Estimates for ideal, clean interfaces

surrogate r²SCAN+rVV10 run on cubic VN (100)/cubic ZrMo2 (111) finished: work of interfacial separation = 3.41 J m⁻²
surrogate r²SCAN+rVV10 run on hexagonal Os (10-11)/rhombohedral MoS2 (0001) (remark: this method failed a lab check: work of separation) finished: work of interfacial separation = 1.41 J m⁻²
surrogate r²SCAN+rVV10 run on tetragonal AgGaS2 (101)/tetragonal Ba2ZrO4 (001) finished: work of interfacial separation = 0.89 J m⁻²
surrogate r²SCAN+rVV10 run on cubic ZrIr3 (111)/tetragonal CoPt (100) finished: work of interfacial separation = 4.27 J m⁻²